Calculated results with some random noise added

* 4H-SiC (P63mc), interstitial F atom adjacent to P at a site normally held by C: approximate HSE06 neutral-state association energy 3.84 eV
* wurtzite GaN (P63mc), vacancy on the N sublattice next to a single Mn atom replacing Ga: approximate HSE06 binding energy of the pair in charge state +2 0.13 eV
* zinc-blende GaSb (F-43m), single Ga atom replacing Sb directly beside the Zn-on-Ga substitution: approximate HSE06 (remark: Ga_Sb(-1) may not be converged) binding energy for Ga_Sb(-1) + Zn_Ga(-1) → Ga_Sb–Zn_Ga(-2) -0.48 eV
* wurtzite AlN (P63mc), C_N-C_N complex: approximate HSE06 binding energy of the neutral pair 0.57 eV
* α-SnO (P4/nmm), complex of Ga substituting for Sn and one N atom in place of a host O atom at nearest-neighbour separation: approximate HSE06 binding energy (positive if they attract) (Ga_Sn(-1) + N_O(-1) → Ga_Sn–N_O(-2)) -0.92 eV
* cuprite Cu2O, Mg at a site normally held by Cu adjacent to a single Mg atom replacing Cu: approximate HSE06 binding energy (positive if they attract) (Mg_Cu(+1) + Mg_Cu(+1) → Mg_Cu–Mg_Cu(+2)) 0.38 eV
* α-quartz SiO2, Mg on the Si sublattice adjacent to a single Al atom replacing Si: approximate HSE06 (remark: the host may rearrange around Mg_Si(0)) binding energy (positive if they attract) (Al_Si(-1) + Mg_Si(0) → Al_Si–Mg_Si(-1)) 0.79 eV
* sapphire (Al2O3), Hf_Al-La_Al complex: approximate HSE06 charge-conserving binding energy for Hf_Al(0) + La_Al(0) → Hf_Al–La_Al(0) 0.78 eV
* orthorhombic Si2N2O, vacant O site beside a C atom occupying a N site: approximate HSE06 Fermi-level-dependent binding energy at mid-gap 0.27 eV
* c-In2O3, Hf substituting for In directly beside Mg occupying one In site: approximate HSE06 binding energy for all-neutral constituents 2.53 eV
* bixbyite Y2O3, complex of the F_O substitutional defect and the O_i defect at nearest-neighbour separation: approximate HSE06 (remark: F_O–O_i(-1) has rearranged away from the named sites) binding energy evaluated at mid-gap 1.74 eV
* HfZrO4 (Pc), Y on Hf's site next to Y on Zr's site, an ordered alloy: approximate HSE06 reaction energy gain for Y_Hf(0) + Y_Zr(0) → Y_Hf–Y_Zr(0) 0.52 eV